Machine-learning estimates, not calculations

Compound & Theory & Remark & Work of interfacial separation per unit area [J/m^2] \\
\hline
CuPd(110) on an anti-CdI2-structured Nb2C(01−12) substrate & ML-estimated r2SCAN+rVV10 & this method has passed no lab check, and failed one on pairs that react & 3.82 \\